Estimated by a model fitted to DFT

{"formula": "ferroelectric orthorhombic hafnia", "case": "Be–Te complex (Be_i–Te_O)", "xc": "ML-HSE", "binding energy (positive if they attract) (Fermi level at the conduction band's bottom) [eV]": 0.59}